Approximate values: calculated results with some random noise added.

We report the approximate r2SCAN relative energy of an interstitial in the bulk of Si0.75Ge0.25 (main interface site as zero) for interstitial Li at the Si/Si0.75Ge0.25(001) interface (1.66×10¹⁴ per cm²) (remark: the alloy is an ordered stand-in) as about 0.02 eV.
Note on boron substituted for aluminum or gallium at the interface between Al0.25Ga0.75As and the GaAs(001) substrate (1.56×10¹⁴ per cm²): energy difference ΔE (Al site in the 2nd Al0.25Ga0.75As atomic plane minus main interfacial site) with approximate r2SCAN is 0.0 eV.
Based on approximate r2SCAN, the energy difference ΔE (P site in the 2nd InP atomic plane minus main interfacial site) for carbon substituted for arsenic or phosphorus at the interface between In0.5Al0.5As and the InP(001) substrate (1.43×10¹⁴ per cm²) is estimated at 0.19 eV.
The site energy when replacing germanium in the interior of Si0.5Ge0.5, with the main interface site taken as zero for In_Ge or In_Si at the Si0.5Ge0.5/Si(111) interface (1.95×10¹⁴ per cm²) (remark: the alloy is an ordered stand-in), according to approximate r2SCAN, is -0.07 eV.
Note that the approximate r2SCAN energy difference ΔE for Al-site substitution in the first In0.5Al0.5As atomic layer, measured from the main interface site for Cd in place of Al, Ga or In at the interface of In0.5Al0.5As on In0.5Ga0.5As(001) (1.44×10¹⁴ per cm²) is 0.06 eV.
Using approximate r2SCAN, we find that the site energy when replacing arsenic in the interior of In0.25Ga0.75As, with the main interface site taken as zero for N replacing As at the interface between In0.25Ga0.75As and the GaAs(001) substrate (1.56×10¹⁴ per cm²) is about -0.03 eV.
Within the approximate HSE06 approximation, the energy difference ΔE (Ge site in the 2nd Si0.5Ge0.5 atomic plane minus main interfacial site) for Al_Ge or Al_Si at the Si0.5Ge0.5/Si(110) interface (1.19×10¹⁴ per cm²) (remark: the alloy is an ordered stand-in) takes the value -0.02 eV.
For Se in place of Ge at the interface of GaAs on Ge(001) (1.55×10¹⁴ per cm²), the site energy w.r.t. the main interface site (substitutional, bulk-like Ge) expected from approximate r2SCAN is 0.4 eV.
The E_rel (substitutional, Si atomic layer 3, main interface site = 0) obtained with approximate r2SCAN for Pb_Ge or Pb_Si at the Si0.75Ge0.25/Si(001) interface (1.69×10¹⁴ per cm²) (remark: the alloy is an ordered stand-in) is 0.0 eV.
This section concerns As_Ge or As_Si at the Si0.75Ge0.25/Si(110) interface (1.19×10¹⁴ per cm²) (remark: the alloy is an ordered stand-in), whose ΔE vs. main interface site (Si site, atomic layer 5 of Si) in approximate r2SCAN is 0.02 eV.
